# Approximate values from a learned model for known or invented materials

With ML-r2SCAN+rVV10, we obtain for a (001)-oriented surface of tetragonal GaAlAs2 [P-4m2, No. 115] an estimated surface electronic gap of 1.2 eV. Calculations on a (010)-oriented surface of monoclinic La2MgNbO6 [P2_1/c, No. 14] with ML-DFT-r2SCAN yield an estimated surface electronic gap of 0.4 eV. With ML-DFT-r2SCAN, we obtain for a (31-1)-oriented surface of monoclinic Zr3Sn2S8 [C2/m, No. 12] an estimated surface electronic gap of 0.7 eV. Calculations on a (103)-oriented surface of orthorhombic Ca3Se2S [Immm, No. 71] with ML-r2SCAN+rVV10 yield an estimated surface electronic gap of 2.5 eV. With ML-r2SCAN+U, we obtain for a (10-4)-oriented surface of monoclinic Ca3Mn2Al2F16 [P2_1/c, No. 14] an estimated surface electronic gap of 4.6 eV. Calculations on a (101)-oriented surface of monoclinic CoSF [P2/m, No. 10] with ML-DFT-r2SCAN yield an estimated surface electronic gap of 0.8 eV. With ML-DFT-r2SCAN, we obtain for the (01-15) surface of Ba3Nb2O8 [R-3m] an estimated surface electronic gap of 4.7 eV. With ML-r2SCAN+U, we obtain for the (111) surface of K2NaMoF6 [Fm-3m] an estimated surface electronic gap of 2.7 eV. With ML-DFT-r2SCAN, we obtain for a (100)-oriented surface of orthorhombic KScNb2O7 [Pmc2_1, No. 26] an estimated surface electronic gap of 3.1 eV. Calculations on a (010)-oriented surface of monoclinic SrHfSi2O7 [P2_1/c, No. 14] with ML-DFT-r2SCAN yield an estimated surface electronic gap of 4.1 eV. Calculations on a (100)-oriented surface of tetragonal Mg2PbO4 [P4_122, No. 91] with ML-DFT-r2SCAN yield an estimated surface electronic gap of 1.6 eV. Calculations on a (130)-oriented surface of orthorhombic Cu2SiS3 [Fdd2, No. 43] with ML-r2SCAN+rVV10 yield an estimated surface electronic gap of 1.0 eV.